crystalline NbAlC2 electrode on amorphous HfO2 by ML-r²SCAN (remark: a learned potential made the glass; this method failed a lab check) → eWF 3.7 eV
Tc3Al electrode on amorphous HfO2 by ML-r²SCAN (remark: a learned potential made the glass; this method failed a lab check) → eWF 3.9 eV